However they are worded, all statements below give machine-learned estimates of the named method's results, not calculations or measurements. Some random noise has been added.

Next is Se_As–C_i in CuAu-I ordered InGaAs2 (P-4m2, alloy with ordered site occupancy), where surrogate HSE puts the binding energy (positive if they attract) (between neutral defects) at about 0.20 eV.
The surrogate HSE data give the complex binding energy for neutral pair from neutral constituents (positive if bound) for As on N's site next to Mn on Si's site in beta-Si3N4 (P63/m) as 1.93 eV.
Within surrogate HSE, the binding energy (positive if they attract) (between neutral defects) for hafnium replacing cadmium neighboring an interstitial vanadium atom in zinc blende CdTe (#216) comes to about 1.2 eV.
If surrogate HSE is used for Co in an interstitial position paired with a substitutional vanadium impurity at the Al site in B3 AlAs, the resulting association energy (neutral pair from neutral constituents, > 0 is attractive) is about 1.51 eV.
The surrogate HSE binding energy (neutral pair from neutral constituents, positive = bound) for a sodium interstitial complexed with a tantalum interstitial in 2H-AlN is 1.4 eV.
Q: What is the surrogate HSE pairing energy (neutral pair from neutral constituents, energy released on pairing) for the (As_Zr + W_i) complex in zircon-type ZrSiO4? A: 3.2 eV.
The value we adopt for the surrogate HSE binding energy (positive if they attract) (between neutral defects) of the cobalt–tellurium complex (Co_i–Te_O) in copper(I) oxide (Pn-3m) is -0.07 eV.
For a system consisting of a pair of adjacent defects in single-layer WSe$_2$ comprising an added Ti atom on top of the layer and an adsorbed Mn atom, the surrogate HSE neutral complex binding energy is 3.2 eV.
The surrogate HSE prediction for the binding energy E_b (> 0 is attractive) for neutral defects of a complex of substitutional gold on the tungsten site and a selenium monovacancy in 2H-tungsten diselenide is 1.3 eV.
The surrogate HSE data give the association energy for neutral defects (positive means attraction) for a nearest-neighbor Ru_Cd–Bi_Te pair in cubic cadmium telluride as 1.6 eV.
Property: E$_{bind}$ (neutral pair from neutral constituents, energy cost of separating the pair); system: a pair made of Ti at the Be position and Ta at the Be position in bromellite (beryllia); surrogate HSE value: about 0.1 eV.
The surrogate HSE result for the neutral-state binding energy of a single Zn adatom immediately neighbouring C occupying one W site in single-layer WSe$_2$ is about 3.7 eV.
Within the surrogate HSE approximation, the pairing energy for neutral pair from neutral constituents (isolated defects minus complex) for an interstitial chromium atom adjacent to indium incorporated on the aluminum sublattice in zincblende aluminium arsenide (F-43m) takes the value 0.5 eV.
The surrogate HSE functional places the binding energy (isolated defects minus complex) for neutral pair from neutral constituents for the (Ag_Hf + Co_i) complex in HfO2 (Pca21, #29) at 5.7 eV.
The binding energy (positive if they attract) (between neutral defects) for H_i–Pd_i in cubic diamond (C), according to surrogate HSE, is about 2.95 eV.
In this work, the complex binding energy (positive if bound) for neutral pair from neutral constituents for a Bi–Li defect pair (Bi_S–Li_Mo) in 2H-MoS₂ (P6₃/mmc) at the surrogate HSE level is 1.3 eV.
According to surrogate HSE, the E_b (neutral pair from neutral constituents, > 0 is attractive) for an As_Zr-Scᵢ pair in HZO (No. 7, ordered arrangement of the alloy atoms) equals 3.69 eV.
